# Properties predicted by machine learning

With ML-r2SCAN meta-GGA, we obtain for the yttrium iridium germanide Y4Ir2Ge (#166) a product of bulk resistivity and mean free path (ρ_0λ) along the optimal axis of 22.4 ×10⁻¹⁶ Ω m². Calculations on La2Au2Bi (P4/mbm) with ML-r2SCAN+rVV10 yield a ΔH_f (incl. SOC) of -0.94 eV per atom. Calculations on Sr2Ag4GeIn3 (#115) with ML-r2SCAN meta-GGA yield a shear-wave speed c_s of 1.41 km s⁻¹. Calculations on MnTaS2 (P63/mmc) with ML-r2SCAN+rVV10 yield an ε_2 at 2 eV excluding the intraband (Drude) term of 10.7.